Estimated by a model fitted to DFT

formula	functional	remark	work of separation per unit area [J/m²]
hexagonal YSi₂(101̄1) covered by hexagonal WC(101̄0)	surrogate r2SCAN+rVV10	-	2.73
orthorhombic SrBi₂Ta₂O₉(100) covered by tetragonal ZrH₂(101)	surrogate r2SCAN+rVV10	this method failed a lab check: work of separation	2.25
monoclinic ZnAs₂(100) covered by CrSi2-type TaGe₂(101̄1)	surrogate r2SCAN+rVV10	this method failed a lab check: work of separation	1.28
trigonal Sc₂C(011̄1) covered by tetragonal ZrSiS(001)	surrogate r2SCAN+rVV10	-	1.46
tetragonal Hf₂Si(001) covered by cubic HfRu(110)	surrogate r2SCAN+rVV10	-	4.01
cubic SrTiO₃(100) covered by tetragonal CdGeAs₂(100)	surrogate r2SCAN+rVV10	-	0.72
orthorhombic PdSi(111) covered by orthorhombic Ni₃B(010)	surrogate r2SCAN+rVV10	-	4.67
Pm-3m Ba3SnO(110) on Cmcm ScSi(010)	surrogate r2SCAN+rVV10	-	0.7